Estimates for ideal, clean interfaces

Task: estimate the ML-r2SCAN+rVV10 result for a Pm-3m FeNi3(100)/Pm-3m RbCaF3(100) junction (remark: this method failed a lab check: work of separation).
Answer: work of separation per unit area 0.64 J m⁻²

Task: estimate the ML-r2SCAN+rVV10 result for a Pnma IrSi(011)/P4/nmm PbClF(001) junction (remark: this method failed a lab check: work of separation).
Answer: work of separation per unit area 0.41 J m⁻²

Q: What does ML-r2SCAN+rVV10 give for an I-42d AgInSe2(101)/C2/c Nb2O5(100) junction?
A: The work of separation per unit area is 0.4 J m⁻².

Task: estimate the ML-r2SCAN+rVV10 result for a P21/c MoO2(010)/P6/mmm LaCu2(0001) junction.
Answer: work of separation per unit area 2.61 J m⁻²

Task: estimate the ML-r2SCAN+rVV10 result for a Pm-3m LaSn3(100)/Fm-3m ScSb(100) junction.
Answer: work of separation per unit area 1.1 J m⁻²

Q: What does ML-r2SCAN+rVV10 give for a F-43m InAs(100)/F-43m GaP(100) junction?
A: The work of separation per unit area is 2.05 J m⁻².

Task: estimate the ML-r2SCAN+rVV10 result for Pb(111) on a LaScO3(010) (orthorhombic perovskite structure) substrate (remark: this method failed a lab check: a work of adhesion's change between two substrates).
Answer: interface separation energy 1 J m⁻²

Task: estimate the ML-r2SCAN+rVV10 result for a R32 Ni3Se2(11-20)/Pnnm Zr2Se(110) junction.
Answer: work of separation per unit area 3.49 J m⁻²

Task: estimate the ML-r2SCAN+rVV10 result for a Cmmm BiTi8O7(010)/Im-3m W(111) junction.
Answer: work of separation per unit area 2.69 J m⁻²

Q: What does ML-r2SCAN+rVV10 give for an I-4 Ni3P(100)/Fm-3m HgPo(100) junction?
A: The work of separation per unit area is 1.95 J m⁻².

Q: What does ML-r2SCAN+rVV10 give for a P63/mmc Ru(0001)/P213 RhSi(111) junction?
A: The work of separation per unit area is 4.03 J m⁻².

Q: What does ML-r2SCAN+rVV10 give for an I41/amd Sn(110)/Im-3m Na(100) junction?
A: The work of separation per unit area is 1.13 J m⁻².

Q: What does ML-r2SCAN+rVV10 give for a P63/mmc BaAgSb(10-10)/P4/mbm RbAlF4(001) junction?
A: The work of separation per unit area is 0.38 J m⁻².

Q: What does ML-r2SCAN+rVV10 give for a Fm-3m SnTe(100)/Pn-3m SiC2N4(100) junction?
A: The work of separation per unit area is 0.51 J m⁻².

Q: What does ML-r2SCAN+rVV10 give for a Pm-3m SrMg(100)/C2/m CoGe(110) junction?
A: The work of separation per unit area is 2.46 J m⁻².

Task: estimate the ML-r2SCAN+rVV10 result for a P4/mmm MnIr(110)/Fm-3m VH2(111) junction.
Answer: work of separation per unit area 3.57 J m⁻²

Task: estimate the ML-r2SCAN+rVV10 result for a P63/mmc Nb2GaC(10-10)/Im-3m W(110) junction.
Answer: work of separation per unit area 2.93 J m⁻²

Task: estimate the ML-r2SCAN+rVV10 result for a C2/c NdB3O6(10-1)/P42/nmc HfO2(001) junction.
Answer: work of separation per unit area 1.4 J m⁻²

Q: What does ML-r2SCAN+rVV10 give for Pm-3m AuZn(110) on Fm-3m LaSe(100)?
A: The work of separation per unit area is 1.59 J m⁻².

Q: What does ML-r2SCAN+rVV10 give for a Pbam Ru5Si3(010)/R-3c CaCO3(10-14) junction (remark: this method failed a lab check: work of separation)?
A: The work of separation per unit area is 0.96 J m⁻².

Q: What does ML-r2SCAN+rVV10 give for an Im-3m W(100)/P63/mmc Ti(10-11) junction?
A: The work of separation per unit area is 5.87 J m⁻².

Q: What does ML-r2SCAN+rVV10 give for a P4/mbm Hf3Si2(111)/Cmcm ScGe(001) junction?
A: The work of separation per unit area is 2.83 J m⁻².

Task: estimate the ML-r2SCAN+rVV10 result for P4/mmm TaRu(101) on R-3m NaN3(01-12) (remark: this method failed a lab check: work of separation).
Answer: work of separation per unit area 1.02 J m⁻²

Task: estimate the ML-r2SCAN+rVV10 result for a P6/mmm ScB2(0001)/Fm-3m LaTe(100) junction.
Answer: work of separation per unit area 2.66 J m⁻²